To the reader: each result here is what a machine-learned model estimates the named functional would give, not a calculation or measurement. Some random noise has been added.

For reference, the estimated HSE06 incremental interstitial binding energy for Co at an interstitial site held at a vacancy whose nearest neighbours include one Te in Ge (Fd-3m) (remark: all defects neutral) is about 3.1 eV.
Using estimated r2SCAN, we find that the interfacial dopant segregation energy for substitutional Al at the Si(111) face beneath a layer of ZrW2 (remark: an idealized interface) is -1.3 eV.
The estimated HSE06 result for the binding energy (separated minus paired, all defects neutral) of a pair of adjacent defects in SiGe (F-43m) comprising one Be atom in place of a host Ge atom and interstitial Co is about 2.0 eV.
For the neutral-pair binding energy (positive when the pair is more stable than its separate neutral parts) for SiGe with substitutional O on the Si site sitting right next to B at an interstitial site, the estimated HSE06 value is 4.2 eV.
When an added B atom on top of the layer immediately neighbouring Bi substituting for S in monolayer MoS2 is treated with estimated HSE06, the association energy (energy released on pairing, with all species neutral) is 1.73 eV.
As for Mn at an interstitial site as a nearest neighbour of an interstitial Mo atom in GaAs, the binding energy (drop in energy from two distant neutral defects to one neutral pair) with estimated HSE06 comes out at 1.2 eV.
With exchange and correlation described by estimated r2SCAN, the segregation energy per atom (most stable interface position minus a position inside the semiconductor) for the Au interstitial at the interface that Si(111) forms with Hf3Si2 (U3Si2 type) (remark: an idealized interface) is -2.9 eV.
Question: For one Bi atom in place of a host O atom as a nearest neighbour of Zn on the Al sublattice in α-Al2O3 (remark: all defects neutral), what is the binding energy in estimated HSE06? Answer: about 2.5 eV.
Next is As substituting for Cu with a single Sn atom replacing Cu as its nearest neighbour in Cu2O (Pn-3m) (remark: all defects neutral), where estimated HSE06 puts the pairwise binding energy at 1.6 eV.
Estimated r2SCAN puts the dopant segregation energy (positive if the dopant prefers the semiconductor interior to every interface site) for the Pt2Si/SiGe(001) interface with one H atom in an interstitial position (remark: an idealized interface) at about -0.9 eV.
Estimated r2SCAN+rVV10 predicts the relaxed interfacial work of separation for the Ni(001)-on-TiO2-ended cubic perovskite-type BaTiO3(001) interface carrying 3/4 ML of B (remark: this method failed a lab check: a work of adhesion's change between two substrates) to be 2.6 J/m2.
Method: estimated r2SCAN; property: dopant segregation energy; structure: an extra Ni atom between lattice sites at the junction of amorphous Al0.9Mg0.1O1.45 and SiGe(001) (remark: an idealized interface; a learned potential made the glass); value: -0.1 eV.
The segregation energy (minimum dopant energy over interface sites minus its energy within the semiconductor) for vanadium at an interstitial site located at the Si(001)/Ag3Sn (relaxed from COD 9011118) boundary (remark: an idealized interface), according to estimated r2SCAN, is -1.5 eV.
Within the estimated HSE06 approximation, the complex binding energy (sum of the two neutral formation energies minus that of the neutral pair) for the first-neighbour pair formed by an extra Sc atom between lattice sites and the Ru_Si substitutional defect in SiGe takes the value about 1.80 eV.
Applied to zinc blende-type SiC(110) covered first with C at a dose of 6.4e14 cm^-2 and then with Au(111) (remark: not checked against measurements), estimated r2SCAN gives the work of separation after relaxation as 0.49 J/m2.
For an interstitial O atom trapped by a cluster of three S substituted next to a vacancy in Si (Fd-3m) (remark: all defects neutral), we find the estimated HSE06 stepwise interstitial binding energy to be 1.4 eV.
We report the estimated HSE06 complex binding energy (sum of the two neutral formation energies minus that of the neutral pair) for Li at an interstitial site adjacent to H substituting for Se in bulk 2H-WSe2 as 1.2 eV.
With estimated r2SCAN, the best-site segregation energy for a single C atom replacing Ge at the buried interface of Li-covered Ge(110) (remark: an idealized interface) is about -0.8 eV.
